crystal & space group & case & theory & remark & result \\
\hline
PbPtS3 & Pnma & - & ML-r2SCAN+rVV10 & - & predicted least direct gap 0.90 eV \\
Ca2ScO3Cl & P4/nmm & - & ML-r²SCAN & - & volume 15.2 Å³ per atom \\
Ag₉In₂Pb & P4/mmm, #123 & - & ML-r²SCAN & - & reflectance (450 nm) 67.5 % \\
Ca₉Mg₆InGaAg₃ & C2/m, #12 & - & ML-r²SCAN & - & Young's modulus 42.5 GPa \\
PdPbO₄ & C2/c, #15 & - & ML-r2SCAN shifted to the HSE06 gap & - & onset of direct absorption at 10 per μm 2.73 eV \\
Hf₄Mo₈P₉ & P3₁21, #152 & - & ML-GGA-PBEsol & - & largest atomic moment 0.147 μB \\
SrZn₂F₆(10-11) & P-31m, #162 & from the bulk band edges & ML-HSE & - & electron affinity 2.46 eV \\
Ni₈Zn & I4/mmm, #139 & - & ML-r²SCAN & - & absorption of a small sphere in water (700 to 1350 nm) 3.62 μm²/μm³ \\
BaTiRhSn₂ & P4/mmm, #123 & - & ML-r²SCAN & - & least unscreened plasma energy over polarisations 1.95 eV \\
TbNbO4 & P-31c & at 300 K & ML-r²SCAN & - & median speed (heat carriers) 2.83 km/s \\
Ni₃Si & P4₂/mmc, #131 & - & ML-r²SCAN & - & size of the spin polarisation at Fermi level 22.3 % \\
Sc₂Te₃ & R-3m, #166 & - & ML-r2SCAN+rVV10 & - & resistivity times mean free path 102 ×10⁻¹⁶ Ω m² \\
Cs₃TaTi₆Ga₂O₁₆ & Imm2, #44 & - & ML-r2SCAN+U shifted to the HSE06 gap & - & efficiency of an ideal solar cell 0.5 μm thick by direct absorption 19.3 % \\
Na3CeBi2Se6 & C2/m & N on Se's site & ML-r2SCAN+rVV10 with HSE06 band edges & further charges may be stable & transition level below conduction band (0/-1) 1.49 eV \\
Ta₂Pd₉Ag & I4/mmm, #139 & - & ML-r²SCAN & - & rms Fermi velocity 5.24 ×10⁵ m/s \\
TbNi4Rh & F-43m & - & ML-r²SCAN & - & colour CIELAB (L*) 82.5 \\